A fitted model's guesses for real and hypothetical materials (not first-principles results):

We ran ML-r²SCAN+rVV10 with HSE06 band edges on Sn(101)/1L PtS₂ (remark: this method failed a lab check) and found that its electron barrier is 0.78 eV. We ran ML-r²SCAN+rVV10 with HSE06 band edges on AuIn₂(111)/1L PtTe₂ (remark: this method failed a lab check) and found that its electron barrier is 0.70 eV. We ran ML-r²SCAN+rVV10 with HSE06 band edges on As(0001)/1L GaS (remark: this method failed a lab check) and found that its electron barrier is 0.76 eV. When Ca₂N/1L Sb₂Te₃ is calculated with ML-r²SCAN+rVV10 with HSE06 band edges (remark: this method failed a lab check), the electron barrier is -0.28 eV.